Neural-network predictions (not first-principles results)

When O replacing Te (O_Te) in WTe₂ (P6₃/mmc) is calculated with ML-r2SCAN+rVV10 with HSE06 band edges (remark: further charges may be stable), the transition level above valence band (0/-1) is 1.43 eV.

When interstitial N in GaAl7N8 (Cm) is calculated with ML-r2SCAN with HSE06 band edges (remark: further charges may be stable), the transition level above valence band (0/-1) is 2.90 eV.

When Fe replacing Ga (Fe_Ga) in Ga₂S₃ (P6₁) is calculated with ML-r2SCAN with HSE06 band edges (remark: further charges may be stable), the transition level above valence band (0/-1) is 1.45 eV.

We ran ML-DD-RSH-CAM on Na on Ba's site in BaF2 (Pnma) (remark: further charges may be stable) and found that its transition level above valence band (0/-1) is 3.29 eV.

We ran ML-HSE06 hybrid DFT on P replacing Se (P_Se) in Ga₃Cu₃Te₄Se₂ (C2) (remark: further charges may be stable) and found that its transition level above valence band (0/-1) is 0.03 eV.

When K replacing Ba (K_Ba) in Ba₅Si₂N₆ (P2₁2₁2₁) is calculated with ML-HSE06 hybrid DFT (remark: further charges may be stable), the transition level above valence band (0/-1) is 0.48 eV.

We ran ML-r2SCAN with HSE06 band edges on Li replacing Zn (Li_Zn) in ZnMgS₂ (Pmc2₁) (remark: further charges may be stable) and found that its transition level above valence band (0/-1) is 0.79 eV.

When Sb replacing Te (Sb_Te) in CaTe₂O₅ (P2₁/c) is calculated with ML-r2SCAN with HSE06 band edges (remark: further charges may be stable), the transition level above valence band (0/-1) is 1.67 eV.

When Li replacing Mg (Li_Mg) in AlMgYSe₄ (Imma) is calculated with ML-r2SCAN+rVV10 with HSE06 band edges (remark: further charges may be stable), the transition level above valence band (0/-1) is 0.29 eV.

We ran ML-DD-RSH-CAM on Rb replacing Ba (Rb_Ba) in BaSb₂O₆ (C2/c) (remark: further charges may be stable) and found that its transition level above valence band (0/-1) is 2.19 eV.

When Nb replacing Mo (Nb_Mo) in Mo₂Zn₃O₉ (P2₁/m) is calculated with ML-r2SCAN with HSE06 band edges (remark: further charges may be stable), the transition level above valence band (0/-1) is 1.06 eV.

When Co replacing Ga (Co_Ga) in GaSr₂BaO₄F (I4/mcm) is calculated with ML-r2SCAN with HSE06 band edges (remark: further charges may be stable), the transition level above valence band (0/-1) is 3.32 eV.

We ran ML-r2SCAN with HSE06 band edges on a substitutional Mg impurity at the Sm site in Sm2Ti2O5S2 (I4/mmm) (remark: further charges may be stable; 4f levels left out) and found that its transition level above valence band (0/-1) is 0.09 eV.

We ran ML-r2SCAN with HSE06 band edges on C replacing N (C_N) in YN (Fm3̄m) (remark: further charges may be stable) and found that its transition level above valence band (0/-1) is 0.71 eV.

We ran ML-HSE06 hybrid DFT on V on Sb's site in SrLaSbTe (R3m) (remark: further charges may be stable) and found that its transition level above valence band (0/-1) is 0.55 eV.

We ran ML-r2SCAN+rVV10 with HSE06 band edges on Pt replacing Se (Pt_Se) in GaCa₂Cs₃TeSe₄ (P1̄) (remark: further charges may be stable) and found that its transition level above valence band (0/-1) is 1.58 eV.